According to ML-r²SCAN, amorphous (TiO₂)₀.₅₃₈(Nb₂O₅)₀.₁₇(BaO)₀.₂₉₂ (remark: a learned potential made the glass) has a total dielectric constant (electronic + ionic) of 21.5.